Compound & Symmetry & System & Theory & Lattice heat diffusivity [mm²/s] \\
\hline
tetragonal SrGa$_{2}$Te$_{4}$ & P4/nbm & at 300 K & ML-r2SCAN+rVV10 & 1.63 \\